Surrogate-model predictions for materials that may not exist

compound & symmetry & system & functional & remark & result \\
\hline
ScY2Rb3Se3S3 & Cm & Se vacancy (V_Se), in the growth environment that most promotes this defect & ML-r2SCAN+rVV10 with HSE06 band edges & further charges may be stable & defect formation energy at mid-gap 0.04 eV \\
Na3Tm2InTe6 & C2/m & Na on Tm's site, in the growth that favours it most & ML-r2SCAN+rVV10 with HSE06 band edges & further charges may be stable & defect formation energy at mid-gap 0.30 eV \\
CaFe2O4-type Co2CaO4 & - & Li at the Ca position (Li_Ca), in the growth environment that most promotes this defect & ML-r2SCAN with HSE06 band edges & further charges may be stable & defect formation energy at mid-gap 0.50 eV \\
KBa16Cu15O24 & Cm & F on O's site, in the growth that favours it most & ML-r2SCAN with HSE06 band edges & further charges may be stable & defect formation energy at mid-gap 1.63 eV \\
strontium orthoborate & R3 & I at the O position (I_O), in the growth environment that most promotes this defect & ML-r2SCAN with HSE06 band edges & further charges may be stable & defect formation energy at mid-gap 2.63 eV \\
strontium stannate & I4/mcm & Li at the Sn position (Li_Sn), in the growth environment that most promotes this defect & ML-r2SCAN with HSE06 band edges & further charges may be stable & defect formation energy at mid-gap 2.64 eV \\
Sn3Zn3Cu6Se4S8 & Cm & Mg at the Cu position (Mg_Cu), in the growth environment that most promotes this defect & ML-r2SCAN with HSE06 band edges & further charges may be stable & defect formation energy at mid-gap 0.52 eV \\
alpha-dibismuth trimolybdenum dodecaoxide & - & Li at an interstitial site (Li_i) & an ML model of the study of a defect (r2SCAN, against HSE06's band edges, with one trapped carrier's self-interaction removed) & further charges may be stable & defect formation energy at mid-gap under the most favorable growth conditions -0.29 eV \\
Ca2BiO2(PO4) & Cmc21 & Ge on Ca's site, in the growth that favours it most & ML-r2SCAN with HSE06 band edges & further charges may be stable & defect formation energy at mid-gap 1.54 eV \\
SrCd2Sb2 & P-3m1 & Cd on Sr's site, in the growth that favours it most & ML-r2SCAN+rVV10 with HSE06 band edges & further charges may be stable & defect formation energy at mid-gap 0.54 eV \\
zirconium oxide & P42/nmc & Ta at the Zr position (Ta_Zr), in the growth environment that most promotes this defect & ML-r2SCAN with HSE06 band edges & further charges may be stable & defect formation energy at mid-gap -0.97 eV \\
scandium(III) selenide & Fddd & H at an interstitial site (H_i) & an ML model of the study of a defect (r2SCAN, against HSE06's band edges) & further charges may be stable & defect formation energy at mid-gap under the most favorable growth conditions 1.41 eV \\
zirconium(IV) nitride & Pnma & Sc at the Zr position (Sc_Zr) & an ML model of the study of a defect (r2SCAN, against HSE06's band edges) & further charges may be stable & defect formation energy at mid-gap under the most favorable growth conditions 1.12 eV \\
Mg2B2S5 & P-3m1 & C on B's site, in the growth that favours it most & ML-r2SCAN+rVV10 with HSE06 band edges & further charges may be stable & defect formation energy at mid-gap 1.58 eV \\
Nb2Ta2AlLiO12 & Cmm2 & W at the Nb position (W_Nb), in the growth environment that most promotes this defect & ML-r2SCAN with HSE06 band edges & further charges may be stable & defect formation energy at mid-gap -1.30 eV \\
Al2SnO5 & Pnma & Al vacancy, in the growth that favours it most & ML-r2SCAN with HSE06 band edges & further charges may be stable & defect formation energy at mid-gap 5.17 eV \\
VCaO2 & P-3m1 & vanadium vacancy (Vac_V), in the growth environment that most promotes this defect & ML-r2SCAN with HSE06 band edges & further charges may be stable & defect formation energy at mid-gap 0.32 eV \\
MgN2 & I4122 & N vacancy (V_N), in the growth environment that most promotes this defect & ML-r2SCAN with HSE06 band edges & further charges may be stable & defect formation energy at mid-gap 1.34 eV \\
Ga2Si2O7 & P21/c & Cu at the Ga position (Cu_Ga), in the growth environment that most promotes this defect & ML-r2SCAN with HSE06 band edges & further charges may be stable & defect formation energy at mid-gap 0.88 eV \\
AlSBr & Pca21 & P at the S position (P_S) & an ML model of the study of a defect (r2SCAN+rVV10, against HSE06's band edges) & further charges may be stable & defect formation energy at mid-gap under the most favorable growth conditions 0.96 eV \\
ZnMoTeO6 & P21212 & Ho on Te's site, in the growth that favours it most & ML-r2SCAN+rVV10 with HSE06 band edges & further charges may be stable & defect formation energy at mid-gap 1.92 eV \\
Al2Sr5Sb6 & Pnma & C at the Sb position (C_Sb), in the growth environment that most promotes this defect & ML-r2SCAN+rVV10 with HSE06 band edges & further charges may be stable & defect formation energy at mid-gap 2.87 eV \\
Ag2Zn2YLaS6 & Pna21 & F at the S position (F_S), in the growth environment that most promotes this defect & ML-r2SCAN with HSE06 band edges & further charges may be stable & defect formation energy at mid-gap 1.44 eV \\